Within ML-r2SCAN+rVV10, Nb(110)/ThO2(111) (remark: this method failed a lab check) is found to have an ideal work of separation (W_sep) of 1.5 J/m².
Within ML-DFT (r2SCAN), amorphous Fe71N17Zr12 (remark: a learned potential made the glass) is found to have a formation energy E_f of -0.1 eV atom⁻¹.
Within ML-DFT (r2SCAN), K4SnSb2F14 (space group P-1) (remark: without LO-TO splitting) is found to have a highest-frequency Γ mode without LO–TO splitting of 579 cm⁻¹.
Within ML-r2SCAN+rVV10, NiAl(110) on PbF2(110) (fluorite structure) (remark: this method failed a lab check) is found to have an ideal work of separation (W_sep) of 0.7 J/m².
Within ML-DFT (r2SCAN), Ta0.79Si0.21O2.395 glass (remark: a learned potential made the glass) is found to have an εs of 14.
the hexagonal PtSn(10-10)/zircon-type HfSiO4(100) contact was studied in ML-r2SCAN+rVV10 with HSE06 band edges (remark: this method failed a lab check), where its φBn equals 2.6 eV.
AcGe10Pd4Pt2 (space group Pm) was studied in ML-DFT (r2SCAN), where its estimated bandgap equals 0.0 eV.
Within ML-r2SCAN+rVV10, Rb2FeO2F4 (001) (space group C2/m, monoclinic) is found to have an ionisation energy of 5.6 eV.
Within ML-r2SCAN+rVV10, NaInGe2Si5As2 (space group P31m, trigonal) is found to have an E_f of -0.1 eV atom⁻¹.
intermetallic Ga10PdRh (space group P-3m1, trigonal) was studied in ML-DFT (r2SCAN), where its K0 equals 84 GPa.
LiSn8H3O18 (space group P4/nmm, tetragonal) was studied in ML-hybrid DFT (HSE06) (remark: without LO-TO splitting), where its highest-frequency Γ mode without LO–TO splitting equals 2776 cm⁻¹.
La55Li22Se23 glass was studied in ML-DFT (r2SCAN) (remark: a learned potential made the glass), where its εs equals 20.
A neutral N vacancy in SrGe4N6 (space group Cmcm) (N-rich) was studied in ML-DFT (r2SCAN), where its energy of formation equals 1.9 eV.
Within ML-DFT (r2SCAN), strontium gold germanide (SrAuGe) (space group P-6m2, hexagonal) is found to have an E_f of -0.7 eV atom⁻¹.
C18H6Mg3O12 (space group R-3) was studied in ML-hybrid DFT (HSE06), where its estimated bandgap equals 4.5 eV.
Te_Se in Ag3NbSe3Te (space group R3m, rhombohedral) (defect formation energy minimized over growth conditions) was studied in ML-r2SCAN+rVV10 with HSE06 band edges (remark: further charges may be stable), where its formation energy for EF in the middle of the band gap equals 0.1 eV.
Within ML-DFT (r2SCAN), CaYO2(O2) (space group Cm) (remark: without LO-TO splitting) is found to have a highest-frequency Γ mode without LO–TO splitting of 1223 cm⁻¹.
Re(0001)/YPO4(100) was studied in ML-r2SCAN+rVV10 with HSE06 band edges, where its φBn equals 3.6 eV.
Within an ML model of the study of a defect (r2SCAN+rVV10, against HSE06's band edges, with one trapped carrier's self-interaction removed), N_C in PdSi3C4 (space group P6_3mc, hexagonal) (remark: further charges may be stable) is found to have a defect formation enthalpy at mid-gap EF under the growth conditions most favourable to the defect of 0.6 eV.
Within ML-HSE06 + SOC, the interface of Hg0.25Mg0.75S0.375Se0.3125Te0.3125 with GaPSb (87.5% Sb) on InP(001) (remark: this method failed a lab check) is found to have a conduction band offset of GaP0.125Sb0.875 with respect to Hg0.25Mg0.75S0.375Se0.3125Te0.3125 of 0.4 eV.
amorphous In36Sb7Se57 was studied in ML-r2SCAN+rVV10 (remark: a learned potential made the glass), where its density (d) equals 5.6 g cm⁻³.
Within ML-DFT (r2SCAN), SiGe(110) covered by PdCu3 is found to have an interface energy per unit area of 0.2 J/m².
Within ML-r2SCANh, LiAlW2Si3N8 (space group Cm, monoclinic) is found to have an estimated bandgap of 2.6 eV.
Within ML-r2SCAN+D4, BP (space group R-3m) is found to have a K0 of 166 GPa.